Learned estimates of DFT results for real and hypothetical materials (not first-principles results).

[ML-DFT-r2SCAN] Hf3Mn3Fe16As7 in Fm-3m: width of the largest phonon bandgap = 3 1/cm